Estimates, from a fitted model

For each compound: ML-estimated thermal conductivity [W m⁻¹ K⁻¹]; ML-estimated bulk modulus K [GPa]; ML-estimated characteristic Debye temperature [K]
Ge2 Mn1 Te4 [R-3m] 1.19 34 180
Ba3 C3 O21 Te2 Zn6 1.26 80 346
K3AlSb2 1.12 18 173
Ga1 Ni1 O1 24.1 140 377
SrNd2O4 (strontium neodymium oxide) 1.92 110 380
Ru1 S4 V1 9.4 67 336
Ag3 F24 Ho3 In2 Rb6 0.79 50 253
Ti2Fe2O7 (titanium iron oxide) 5.8 200 608
DyYbSi2O7 4.14 140 474
Fe2SiO5 7.5 160 602
EuTlI5 0.53 12 91.8
SrSe3 (strontium selenide) 1.16 37 215
I4 O12 Pb1 1.07 35 208
Sc1.84Y0.16Te3 1.29 44 234
As2 Ge1 P3 Y1 Zn4 2.13 73 330
beryllium ferrite 9.9 190 658
intermetallic Ni5Ga2 24.3 170 396
Zr2Bi2Se7 1.26 38 188
Dy2Pt3S6O21 3.48 39 274
Co1 H3 S3 2.44 23 307
CoI3 1.08 14 122
Nb2PdS6 (niobium palladium sulfide) 13.0 51 269
Fe12Hf2P7 3.64 190 481
CoVO4 5.8 90 515